Compound, Space group, Case, Theory, Remark, Formation energy with Fermi level at valence band top (charge +2) [eV]
Zn3Se2S, "Cc, no. 9", "Cr atom occupying a Zn lattice site, at the allowed chemical potentials that minimize its formation energy", ML-r²SCAN with HSE06 band edges, further charges may be stable, 0.1
TiKS2F, "P21/m, no. 11", "Ti monovacancy, at the allowed chemical potentials that minimize its formation energy", ML-r²SCAN with HSE06 band edges, further charges may be stable, 1.3